Al<sub>0.0625</sub>Ga<sub>0.9375</sub>P/Al<sub>0.9375</sub>Ga<sub>0.0625</sub>As heterostructure on a (001) In<sub>0.05</sub>Ga<sub>0.95</sub>As substrate | ML-HSE06 + spin-orbit coupling (remark: this method failed a lab check) | hole barrier from the first layer into the second 0.2 eV